{"formula": "face-centered tetragonal In", "case": "dilute S solute", "xc": "ML-r²SCAN", "heat of solution ΔH_sol from the pure element [eV]": 0.1}